Rough figures, taken from calculations and perturbed at random.

Modelling titanium digermanide on cadmium telluride (001) (remark: this method failed a lab check: a barrier's change between two contacts on one III–V crystal; this method failed a lab check: a barrier's change between two nitrides or other such compounds on Si or Ge) with approximate r²SCAN with HSE06 band edges, one finds that the electron barrier is about 0.4 eV.
In the case of a C(Al)-Y(Al) pair in α-aluminum oxide (remark: the host may rearrange around C_Al–Y_Al(+3)), the transition level above valence band (+3/+2) from approximate PBE0 is 0.97 eV.
Checked the approximate DFT-r2SCAN shift of the band offsets (Al0.5Ga0.5As less GaAs) for a substitutional B impurity (Al or Ga site) at the Al0.5Ga0.5As/GaAs(001) interface (at a coverage of 0.78 × 10¹⁴ atoms cm⁻²) and got about 0.00 eV.
For a P(Si)-Sn(Si) pair in low quartz (silica), we find the approximate DFT-HSE06 binding energy (positive if they attract) (between neutral defects) to be about 1.7 eV.
In the case of a substitutional Cd impurity (Al or Ga site) at the AlN/GaN(0001) interface (at a coverage of 2.85 × 10¹⁴ atoms cm⁻²), the segregation energy (from the interior of GaN) from approximate DFT-HSE06 is about -0.02 eV.
For an O(P)-S(P) pair in InP (indium phosphide), the approximate DFT-HSE06 metastable transition level below conduction band (+2/+1) is 0.00 eV.
If you need the binding energy (positive if they attract) (B_C(-1) + Be_Si(-1) → B_C–Be_Si(-2)) for a B(C)-Be(Si) pair in 4H-silicon carbide (P6_3mc) (remark: B_C–Be_Si can rearrange into a lower defect), approximate DFT-r2SCAN gives about 0.2 eV.
